Neural-network predictions for known or invented materials (not first-principles results)

crystal & theory & remark & density [g/cm³] \\
\hline
amorphous Co0.52Fe0.2B0.28 & ML-r2SCAN meta-GGA & a learned potential made the glass & 7.87 \\
amorphous Te0.73Ta0.27O2.135 & ML-r2SCAN+rVV10 & a learned potential made the glass & 6.10 \\
amorphous Al46Si31Y23 oxynitride with 12% N & ML-r2SCAN+rVV10 & a learned potential made the glass & 3.49 \\
amorphous In0.96W0.04Ox & ML-r2SCAN+rVV10 & a learned potential made the glass & 6.94 \\